Approximate values from a learned model

We ran ML-r²SCAN on orthorhombic Mo$_2$Ru$_5$Zn$_3$ intermetallic [Cmcm] and found that its shear modulus is 98 GPa.
We ran ML-r²SCAN on crystalline MoW on top of a-ZrO$_2$ (remark: a learned potential made the glass) and found that its unrelaxed work of separation is 2.82 J/m².
When orthorhombic KCaPO$_4$ [Cmcm] is calculated with ML-r²SCAN, the electron effective mass is 0.51 electron masses.
When a-AlYNH (atomic ratio Al:Y:N:H = 31:24:18:27, mass density 2.011 g cm⁻³) is calculated with ML-r2SCAN+rVV10 (remark: a learned potential made the glass), the formation energy is -1.08 eV/atom.